Learned estimates of DFT results for real and hypothetical materials.

The La_Cd defect in cadmium(II) sulfide (space group No. 216) was studied in ML-r2SCAN+rVV10 with HSE06 band edges (remark: further charges may be stable), where its (0/+1) donor level above the valence band equals 2.08 eV.